formula & symmetry & functional & formation energy [eV/atom] \\
\hline
Zr4Ta3Co9CuSn4 & P4/mmm & ML-DFT-r2SCAN & -0.29 \\